About these data: all values are estimated by a machine-learned model of the named method and are neither calculated nor measured. Some random noise has been added.

Method: estimated r²SCAN; property: work of separation (relaxed separated slabs minus the joined interface, per unit area, with the impurity on its preferred side); structure: the Zn(0001)/V-ended V₃Si(111) interface with 4.0e14 atoms/cm² of oxygen (remark: not checked against measurements); value: 1.7 J m⁻².
Note on Ru(0001) on Ni₂B(101) with an amount of nitrogen equivalent to 1/4 ML trapped beneath the film (remark: not checked against measurements): relaxed adhesion energy (work per area to split the interface, minimized over which surface keeps the impurity) with estimated r²SCAN is 3.2 J m⁻².
Estimated r2SCAN+rVV10 | the RuAl(110)/YB₂(101̄1) interface with 0.19 ML of oxygen (remark: this method has passed no lab check, and failed one on pairs that react) | relaxed separation work | 2.2 J m⁻²
The estimated r2SCAN+rVV10 prediction for the relaxed work of separation of Li(110) bonded to AlN(112̄0) with 3.7e14 atoms/cm² of hydrogen in between (remark: this method failed its lab check) is 1.81 J m⁻².
Next is Ir(001) on Pd₂Si(0001) with 3.7 atoms/nm² of carbon where the two meet (remark: not checked against measurements), where estimated r²SCAN puts the relaxed separation work (lower of the values for leaving the impurity on the film or on the substrate) at 2.3 J m⁻².
Entry for TiN(001) on LiTaO₃(112̄0) with carbon impurities at 3.7e14 cm⁻² where the two meet (remark: this method failed a lab check: a work of adhesion's change between two substrates): estimated r2SCAN+rVV10 interfacial work of separation (both surfaces relaxed, impurity retained by the one that binds it more strongly) = about 1.53 J m⁻².
Density functional theory with estimated r2SCAN+rVV10 puts the work of separation for Pt(111) bonded to Nb₂O₅(111) with fluorine at a dose of 8.9e14 cm^-2 in between (remark: this method failed a lab check: a work of adhesion's change between two substrates) at 1.1 J m⁻².
Evaluating the relaxed separation work (lower of the values for leaving the impurity on the film or on the substrate) for Ta(110) on YOF(0001) with nitrogen at 8.1 atoms per nm² between them (remark: this method failed a lab check: a work of adhesion's change between two substrates) with estimated r2SCAN+rVV10 gives about 0.4 J m⁻².
If you need the film-substrate work of separation (including relaxation, with the impurity remaining on the surface where it is more stable) for the interface between Nb(110) and LiYF₄(101) containing an amount of chlorine equivalent to 1 ML (remark: not checked against measurements), estimated r²SCAN gives 0.04 J m⁻².
